ML estimates for possibly hypothetical materials:

With ML-r2SCAN, we obtain for Mo alloyed with Ca (T = 550 K) a Gibbs free energy of grain boundary segregation of -1.5 eV.

With ML-r2SCAN, we obtain for Cd in Mo at 650 K a Gibbs free energy of grain boundary segregation of -1.0 eV.

Calculations on Al alloyed with Br (T = 400 K) with ML-r2SCAN yield a Gibbs free energy of grain boundary segregation of -1.7 eV.

Calculations on Al alloyed with Mg (T = 700 K) with ML-r2SCAN yield a Gibbs free energy of grain boundary segregation of -0.3 eV.

Calculations on Ag alloyed with Br (T = 500 K) with ML-r2SCAN yield a Gibbs free energy of grain boundary segregation of -0.6 eV.

With ML-r2SCAN, we obtain for Al alloyed with Ir (T = 650 K) a Gibbs free energy of grain boundary segregation of -0.6 eV.

Calculations on C in Ir at 800 K with ML-r2SCAN yield a Gibbs free energy of grain boundary segregation of -1.2 eV.

With ML-r2SCAN, we obtain for Ni alloyed with In (T = 800 K) a Gibbs free energy of grain boundary segregation of -0.7 eV.

Calculations on Ta alloyed with Mn (T = 700 K) with ML-r2SCAN yield a Gibbs free energy of grain boundary segregation of -0.7 eV.

Calculations on Ru alloyed with V (T = 900 K) with ML-r2SCAN yield a Gibbs free energy of grain boundary segregation of -0.2 eV.

Calculations on Pt alloyed with Pb (T = 750 K) with ML-r2SCAN yield a Gibbs free energy of grain boundary segregation of -0.6 eV.

With ML-r2SCAN, we obtain for Se in Ru at 850 K a Gibbs free energy of grain boundary segregation of -1.2 eV.

Calculations on Al alloyed with Ru (T = 900 K) with ML-r2SCAN yield a Gibbs free energy of grain boundary segregation of -0.5 eV.

With ML-r2SCAN, we obtain for Cu alloyed with Br (T = 500 K) a Gibbs free energy of grain boundary segregation of -1.2 eV.

With ML-r2SCAN, we obtain for Mo alloyed with Zr (T = 450 K) a Gibbs free energy of grain boundary segregation of -0.7 eV.

Calculations on Al alloyed with Sn (T = 550 K) with ML-r2SCAN yield a Gibbs free energy of grain boundary segregation of -0.7 eV.